B2 O5 V2 [No. 82] was studied in ML-HSE06, on the structure from r2SCAN, where its electronic permittivity equals 3.95.

Within ML-r2SCAN and r2SCAN+rVV10, Al6 S11 Se4 [No. 109] is found to have an electronic permittivity of 5.40.

Within ML-HSE06 hybrid DFT, Ga2 Ni7 O10 [No. 8] is found to have an electronic permittivity of 4.49.

As1 Cd1 Se3 Tl1 [No. 31] was studied in ML-r2SCAN and r2SCAN+rVV10, where its electronic permittivity equals 8.0.

KGaTe2 [I-42d] was studied in ML-r2SCAN meta-GGA, where its electronic permittivity by r2SCAN equals 6.10.

Within ML-HSE06 hybrid DFT, C13H11N [Pc] is found to have an electronic permittivity of 3.03.

Within ML-r2SCAN meta-GGA, Sr₂SnO₄ (distrontium stannate) [No. 64] is found to have an electronic permittivity of 3.62.

Hf3 O8 Pb2 [No. 12] was studied in ML-r2SCAN meta-GGA, where its electronic permittivity equals 4.51.